According to ML-r2SCAN+rVV10, Ba2LaFe2P4 (space group C2/m) has a hyperbolic bandwidth of 0.000 eV. At the ML-r2SCAN level, W6O (space group No. 12) shows a hyperbolic bandwidth of 0.000 eV.